Properties predicted by machine learning for materials that may not exist (not calculations)

AuIn$_2$Pd [P$\bar{3}$m1], one indium and one gold atom with their lattice sites swapped, charge: 0; ML-r2SCAN meta-GGA; energy to exchange two nearby atoms: 1.22 eV
a-Ga$_{58}$Sb$_{21}$Se$_7$Si$_{14}$; ML-r²SCAN+rVV10 (remark: a learned potential made the glass); formation energy: 0.02 eV/atom
AlLaO$_9$Si$_3$(2$\bar{4}$1) surface [P$\bar{1}$]; ML-r2SCAN meta-GGA; surface energy: 1.06 J/m2
LaSi$_2$/GaN(10$\bar{1}$0) interface; ML-r2SCAN meta-GGA; interface energy: 0.53 J/m²
cubic NiAl(110)/rhombohedral RbDyS$_2$(0001) interface; ML-r²SCAN+rVV10 with HSE06 band edges (remark: this method failed a lab check; 4f levels left out); electron barrier: 2.95 eV
AgInS$_4$Zr [Imma], missing Ag atom; ML-HSE06 hybrid DFT (remark: further charges may be stable); transition level above valence band (0/-1): 0.04 eV
AlFe25Pd14Rh3 [R-3m]; ML-r2SCAN meta-GGA; phonon-limited resistivity at 300 K: 11.9 μΩ cm
BaCa$_3$O$_3$S$_3$Sr$_2$ [P$\bar{1}$]; ML-r2SCAN meta-GGA; mean lattice thermal conductivity with one isotope of each element at 300 K by the Boltzmann equation in r2SCAN: 2.75 W/(m K)
Au$_2$Cu$_8$P [Immm]; ML-r2SCAN meta-GGA; plasma frequency: 5.38 eV
monolayer MoSi$_2$N$_4$/TiN(100) interface; ML-r²SCAN+rVV10 with HSE06 band edges (remark: this method failed a lab check); electron barrier: -0.09 eV
CeRbSe$_4$Sn [P4/nbm], Rb-on-Sn antisite; ML-r²SCAN with HSE06 band edges (remark: further charges may be stable); transition level above valence band (+1/0): 0.64 eV
a-K$_{0.49}$Si$_{0.35}$P$_{0.16}$O$_{1.345}$; ML-r²SCAN+rVV10 (remark: a learned potential made the glass); density: 2.47 g/cm³
a-Al$_{0.8}$Ba$_{0.2}$O$_{1.4}$; ML-r2SCAN meta-GGA (remark: a learned potential made the glass); static dielectric constant: 9.5
monoclinic HfSe$_3$(001) deposited on orthorhombic PtGeSe(010); ML-r²SCAN+rVV10 with HSE06 band edges; valence offset (film less substrate): -0.07 eV
B$_2$La$_3$Ru$_7$ [R$\bar{3}$m]; ML-r2SCAN meta-GGA; bulk modulus: 167 GPa
Gd$_3$Si$_5$/β-Ga$_2$O$_3$(001) interface; ML-r2SCAN meta-GGA; interface energy: -2.11 J/m²